Estimates from a network trained on simulations for possibly hypothetical materials (not first-principles results):

Calculations on a (11-20)-oriented Ba₃MnU₂S₉ surface in No. 164 (from the bulk band edges) with ML-r²SCAN+rVV10 yield a valence band maximum below the vacuum level of 5.15 eV.
Calculations on Ho₃AsSeS in No. 156 with ML-r²SCAN+rVV10 (remark: 4f levels left out) yield a predicted VBM–CBM gap of 0.00 eV.
With ML-HSE06 + SOC, we obtain for an InAs₁₋ₓPₓ (x = 0.9375)/InₓGa₁₋ₓP (x = 0.4375) heterostructure on GaP₀.₈₁₂₅Sb₀.₁₈₇₅(001) (remark: this method failed a lab check) a ΔEc (In₀.₄₃₇₅Ga₀.₅₆₂₅P relative to InAs₀.₀₆₂₅P₀.₉₃₇₅) of 0.41 eV.
Calculations on P6₃/mmc scandium oxysulfide (0001)/Fm-3m magnesium selenide (100) with ML-r²SCAN+rVV10 (remark: this method failed a lab check) yield a work of interfacial separation of 0.58 J/m^2.
Calculations on TiOs/InGaP₂(001) with ML-r2SCAN meta-GGA yield a specific interfacial energy of 0.75 J/m^2.
Calculations on ZrMo₃N₄ in No. 187 with ML-r2SCAN meta-GGA yield a predicted VBM–CBM gap of 0.00 eV.
Calculations on glassy Zn₀.₆₇Sn₀.₂₇Ge₀.₀₆O₁.₃₃ with ML-r²SCAN+rVV10 (remark: a learned potential made the glass) yield a modulus of elasticity of 105 GPa.
Calculations on MoPt2-type WPt₂ with ML-r²SCAN, quasi-harmonic to first order yield an αV/3 at 300 K (r2SCAN) of 7.4 ×10⁻⁶ K⁻¹.
Calculations on C13H9BrN2 in P-1 with ML-HSE06 hybrid DFT yield a predicted VBM–CBM gap of 3.30 eV.
Calculations on Dy2HfMn3O11 in Cmcm with ML-r2SCAN meta-GGA yield an incompressibility of 216 GPa.
Calculations on IrZn₂ in No. 62 with ML-r2SCAN meta-GGA yield a Drude plasma frequency of 4.52 eV.
With ML-r²SCAN+rVV10, we obtain for AgMg(110) on Ta2O5(100) (B-type pentoxide structure) (remark: this method failed a lab check) a work of separation (WoS) of 1.03 J/m^2.